Surrogate-model predictions

Task: estimate the ML-estimated HSE06 result for Br on O's site next to C on O's site in β-Ga2O3.
Answer: stabilization energy of the pair in Br_O(+1) + C_O(0) → Br_O–C_O(+1) 0.28 eV

Q: What does ML-predicted r2SCAN give for interstitially diffusing Ca in charge state +2 in SiC (4H)?
A: The kinetic barrier to long-range diffusion is 2.38 eV.

Task: estimate the estimated HSE06 result for a complex of a Sc_Hf substitution and an extra, interstitial nitrogen atom in monoclinic HfO2 (space group P21/c) (remark: shallow levels aren't counted).
Answer: transition level above valence band (+2/+1) 1.41 eV

Task: estimate the estimated r2SCAN result for N migration by the interstitial mechanism in In2O3 (space group Ia-3) (bixbyite, charge -1).
Answer: rate-limiting migration barrier 1.68 eV

Q: What does ML-predicted r2SCAN give for substitutional Mg on the C sublattice diffusing with a C vacancy [-3] in diamond?
A: The migration barrier is 7 eV.

Task: estimate the estimated r2SCAN result for Fe_Ga–V_Ga pair with charge -2 in GaN (space group P63mc) (wurtzite).
Answer: hopping barrier for long-range diffusion 2.47 eV

Task: estimate the ML-predicted HSE06 result for interstitial H next to interstitial Na in m-ZrO2.
Answer: fixed-charge binding energy for H_i(+1) + Na_i(+1) → H_i–Na_i(+2) -0.04 eV

Task: estimate the ML-hybrid DFT (HSE06) result for a complex of the vanadium interstitial and Si-site Na in alpha-quartz O2Si.
Answer: association energy (Na_{Si}′′′ + vanadium_{i}^• ⇌ (Na_{Si}-vanadium_{i})′′, positive = bound) 3.56 eV

Task: estimate the estimated HSE06 result for a complex of an extra, interstitial N atom and a Na_i interstitial in Si-I (remark: shallow levels aren't counted).
Answer: +2/+1 ionization level above the VBM 0.06 eV

Task: estimate the ML-estimated HSE06 result for substitutional Y on the Al site next to Zr at a site normally held by Al in α-Al2O3.
Answer: fixed-charge binding energy for Y_Al(0) + Zr_Al(-1) → Y_Al–Zr_Al(-1) 0.75 eV

Q: What does estimated HSE06 give for the 1NN complex of the C_Ti substitutional defect with a vacancy on the O sublattice in rutile TiO2?
A: The reaction energy gain for C_Ti(-1) + v_O(+1) → C_Ti–v_O(0) is 0.87 eV.

Q: What does ML-estimated HSE06 give for a nearest-neighbor pair of a Sr_Hf substitution and Al in place of one Hf atom in HfZrO4 (space group Pc) (an ordered alloy)?
A: The fixed-charge binding energy for Al_Hf(-1) + Sr_Hf(-2) → Al_Hf–Sr_Hf(-3) is 0.09 eV.

Task: estimate the surrogate HSE06 result for a pair made of Cu substituting for Al and a vanadium interstitial in rhombohedral perovskite lanthanum aluminium oxide.
Answer: E_b (energy released on pairing) for Cu_{Al}^× + vanadium_{i}^••• ⇌ (Cu_{Al}-vanadium_{i})^••• 1.29 eV

Q: What does surrogate HSE06 give for Si substituting for Ti immediately neighbouring the Ta-on-Ti substitution in tetragonal SrTiO3 (space group I4/mcm)?
A: The association energy for Si_Ti(0) + Ta_Ti(+1) → Si_Ti–Ta_Ti(+1) is -0.1 eV.

Q: What does ML-HSE06 give for a complex of Te at a site normally held by N and one Sr atom in place of a host Si atom at nearest-neighbour separation in β-Si3N4 (remark: shallow levels aren't counted)?
A: The thermodynamic +3/+1 level above the valence band is 0.69 eV.

Q: What does estimated HSE06 give for As at a Sb site paired with Ga substituting for Sb in zinc-blende GaSb (space group F-43m)?
A: The binding energy (positive if they attract) (As_Sb(0) + Ga_Sb(0) → As_Sb–Ga_Sb(0)) is 0.15 eV.